# Learned estimates of DFT results for materials that may not exist

monoclinic NiAsP(100) surface (P2₁/c) | ML-DFT (r2SCAN) | energy of adsorption of NH₂ (r²SCAN meta-GGA): 0.1 eV
a-Ti₀.₈Si₀.₂O₁.₇₁N₀.₁₉/GaAs | ML-r²SCAN with hybrid band edges (remark: a learned potential made the glass; this method failed a lab check) | ΔEc (Ti₀.₈Si₀.₂O₁.₇₁N₀.₁₉ relative to GaAs): 0.8 eV
rhombohedral SiC (R3m), interstitial H atom, at the allowed chemical potentials that minimize its formation energy | ML-r²SCAN with HSE06 band edges (remark: further charges may be stable) | E_form (EF at midgap): 2.8 eV
rhombohedral As₂GaAlN₄(112̄0) surface (R3m) | ML-r²SCAN+rVV10 | ionization potential (IP): 5.2 eV
monoclinic Ag₄CdGe₂Te₇ (Cc) | ML-DFT (r2SCAN) | modulus of rigidity: 14 GPa
monoclinic La₃GdNpBiO₁₀ (P2₁) | ML-hybrid DFT (HSE06) | optical permittivity ε_opt: 4.5
YSi2N3 (Amm2) | ML-DFT (r2SCAN) | effective mass of electrons: 0.7 m0
monoclinic La₃YIn₂O₉ (C2) | ML-r²SCAN+U+rVV10 | formation energy per atom: -3.2 eV per atom
Co2Zn2Ge (Cmm2) | ML-DFT (r2SCAN) | estimated band gap Eg: 0.0 eV
cubic Mg₃Rh₂H₁₂ (Pn3̄) | ML-r²SCAN, quasi-harmonic to first order | αV/3 at 300 K (r2SCAN): 20 10⁻⁶/K
β-Al0.75In0.25GaO3/β-AlGaO3 on β-Al1.5In0.5O3(001) | an ML model of a dielectric-dependent hybrid + spin-orbit coupling (remark: this method failed a lab check) | ΔEc (β-AlGaO₃ relative to β-Al₀.₇₅In₀.₂₅GaO₃): 0.5 eV
monoclinic Mn₆SnTe₄S₈(001) surface (C2/m) | ML-DFT (r2SCAN) | Ead of H using r²SCAN: 0.1 eV
monoclinic Ca₆Bi₂AsP (P2₁/c), C on the As site | ML-r²SCAN+rVV10 with HSE06 band edges (remark: further charges may be stable) | donor level (+/0) above Ev: 0.1 eV
amorphous Hf–Zn–O (20.9 at.% Hf, 18.6 at.% Zn and 60.5 at.% O) | ML-r²SCAN+rVV10 (remark: a learned potential made the glass) | mass per unit volume: 8.1 g/cc
monoclinic Y₁₂Ga₄FeSb₇ (Pc), one gallium and one yttrium atom with their lattice sites swapped, charge: 0 | ML-r²SCAN+rVV10 | antisite pair formation energy (nearby sites): 2.9 eV
orthorhombic Y₂PdPt(120) surface (Pmn2₁) | ML-DFT (r2SCAN) | surface energy: 1.2 J/m2
chalcopyrite MgSnP₂, Mg vacancy hopping, ion charge: 2, path: the easiest | ML-r²SCAN on a learned potential's paths | migration barrier Em: 1.0 eV
orthorhombic Fe₆Ag₂Au(100) surface (Ama2) | ML-DFT (r2SCAN) | work function: 4.3 eV
GdTiGe (P4/nmm), (001) surface | an ML model of the study of adsorption in HSE06+D4 (starting from r²SCAN's structures) | ΔE_ads(CO) at the HSE06-D4 level: -1.3 eV
monoclinic C₉H₁₁Li₃O₄ (P2₁) | ML-r²SCAN+rVV10 | effective mass of electrons: 6 m0
rhombohedral Ga₂Al₇(011̄5) surface (R3̄m) | ML-DFT (r2SCAN) | surface energy: 0.8 J/m2
monoclinic ZnSiSbAs (C2) | ML-r²SCAN+rVV10 (remark: without LO-TO splitting) | highest optical phonon frequency at Γ: 393 cm⁻¹
monoclinic NbO(AsO₄) (Cc) | ML-TASK | estimated band gap Eg: 4.2 eV
spinel CdRh₂O₄, Se on the Cd site | ML-r²SCAN with HSE06 band edges (remark: further charges may be stable) | donor level (+/0) above Ev: 1.3 eV
In₀.₀₆₂₅Al₀.₉₃₇₅P/GaAs heterostructure on a (001) GaAs₀.₈₇₅P₀.₁₂₅ substrate | ML-HSE06 + spin-orbit coupling (remark: this method failed a lab check) | ΔEc (GaAs relative to In₀.₀₆₂₅Al₀.₉₃₇₅P): 0.3 eV
orthorhombic BaCa₆Lu₈O₁₉ (Cmcm) | ML-r²SCAN+rVV10 | hole effective mass: 2.6 m0
cubic Au (Fm3̄m), single bismuth impurity atom | ML-DFT (r2SCAN) | dissolution energy from the elemental solute: 0.7 eV
Cu2H2F5 (C2/m) | ML-DFT (r2SCAN) | formation energy per atom: -1.6 eV per atom
Al₀.₆₂₅Ga₀.₃₇₅As₀.₃₁₂₅P₀.₆₈₇₅/Al₀.₇₅Ga₀.₂₅As₀.₇₅P₀.₂₅ heterostructure on a (001) InP substrate | ML-HSE06 + spin-orbit coupling (remark: this method failed a lab check) | ΔEv (Al₀.₆₂₅Ga₀.₃₇₅As₀.₃₁₂₅P₀.₆₈₇₅ relative to Al₀.₇₅Ga₀.₂₅As₀.₇₅P₀.₂₅): 0.0 eV
monoclinic LuTa₃N₆ (P2₁/m) | ML-r²SCAN, quasi-harmonic to first order | αV/3 at 300 K (r2SCAN): 8 10⁻⁶/K
Zr2Ir2Ge (C2/c), (010) surface | ML-DFT (r2SCAN) | surface energy: 1.8 J/m2
monoclinic Ba₂LuAg₅S₆ (C2/m) | ML-DFT (r2SCAN) | mean linear CTE at 300 K: 16 10⁻⁶/K